Estimated by a model fitted to DFT

At the ML-predicted r²SCAN+rVV10 level, P4/nmm lanthanum oxychloride (001) deposited on I4/mmm Ca4As2O(001) shows a work of separation of 0.27 J/m². According to ML-predicted r²SCAN+rVV10, I4_1/amd titanium dioxide (101) deposited on F-43m niobium iron antimonide (110) has a work of separation of 1.5 J/m². At the ML-predicted r²SCAN+rVV10 level, I4/m Hf5Te4(110) deposited on I4/mcm Ta2Ni(211) shows a work of separation of 2.43 J/m². According to ML-predicted r²SCAN+rVV10, F-43m LiAlGe(110) deposited on Pm-3m Ca3SnO(110) has a work of separation of 0.98 J/m². At the ML-predicted r²SCAN+rVV10 level, Fddd titanium disilicide (111) deposited on Pm-3m HfIr3(100) shows a work of separation of 5.46 J/m². At the ML-predicted r²SCAN+rVV10 level, Fm-3m calcium oxide (100) deposited on Cmc2_1 Rb2Se3(010) shows a work of separation of 0.41 J/m². At the ML-predicted r²SCAN+rVV10 level, R-3m Sb(0001) on Pnma PtSi(011) shows a work of separation of 0.82 J/m². At the ML-predicted r²SCAN+rVV10 level, vanadium(110) deposited on C40-structured niobium disilicide (0001) (remark: this method has passed no lab check, and failed one on pairs that react) shows a work of separation of 5.23 J/m². At the ML-predicted r²SCAN+rVV10 level, Pa-3 palladium diantimonide (110) deposited on P2_1/m molybdenum ditelluride (001) shows a work of separation of 0.65 J/m². At the ML-predicted r²SCAN+rVV10 level, Fm-3m TbAs(100) on R-3m Ba3P2O8(0001) (remark: this method failed a lab check: work of separation) shows a work of separation of 0.4 J/m². At the ML-predicted r²SCAN+rVV10 level, calcium(111) deposited on C-terminated antiperovskite-structured Ti3AlC(001) (remark: this method has passed no lab check, and failed one on pairs that react) shows a work of separation of 1.63 J/m². At the ML-predicted r²SCAN+rVV10 level, P6/mmm NdGa2(10-11) deposited on Pcca BiGaO3(001) (remark: this method failed a lab check: work of separation) shows a work of separation of 1.68 J/m². According to ML-predicted r²SCAN+rVV10, P4/mmm TiAl(001) on I-42m Cu2HgGeS4(103) (remark: this method failed a lab check: work of separation) has a work of separation of 4.16 J/m². At the ML-predicted r²SCAN+rVV10 level, P6_3/mcm Hf5Si3(0001) deposited on Fm-3m iridium(111) shows a work of separation of 5.19 J/m². According to ML-predicted r²SCAN+rVV10, P6_422 tantalum disilicide (0001) deposited on F-43m VFeSb(100) (remark: this method failed a lab check: work of separation) has a work of separation of 3.15 J/m². According to ML-predicted r²SCAN+rVV10, Cmcm Y3Ge4(001) on F-43m CuBr(110) (remark: this method failed a lab check: work of separation) has a work of separation of 1.32 J/m². According to ML-predicted r²SCAN+rVV10, P6_3/mmc osmium(10-11) deposited on P6_422 tantalum disilicide (0001) has a work of separation of 5.78 J/m². At the ML-predicted r²SCAN+rVV10 level, Fm-3m gold(111) deposited on I4/mmm TaNi2(110) shows a work of separation of 3.44 J/m². According to ML-predicted r²SCAN+rVV10, Fm-3m DyH2(111) on Fm-3m Co(100) has a work of separation of 2.49 J/m². At the ML-predicted r²SCAN+rVV10 level, sodium(110) deposited on Co2Si-structured dinickel silicide (101) (remark: this method has passed no lab check, and failed one on pairs that react) shows a work of separation of 1.59 J/m². At the ML-predicted r²SCAN+rVV10 level, Fm-3m titanium nitride (100) deposited on Pm-3m TiRe(100) shows a work of separation of 6.17 J/m². At the ML-predicted r²SCAN+rVV10 level, Pm-3m MgAu(111) deposited on P6/mmm magnesium diboride (10-11) shows a work of separation of 1.76 J/m². According to ML-predicted r²SCAN+rVV10, Im-3m tungsten(110) deposited on Pa-3 iron disulfide (100) (remark: this method failed a lab check: work of separation) has a work of separation of 2.97 J/m². At the ML-predicted r²SCAN+rVV10 level, I4/mcm pentaniobium trisilicide (110) deposited on Fm-3m hafnium oxide (110) (remark: this method failed a lab check: work of separation) shows a work of separation of 2.13 J/m².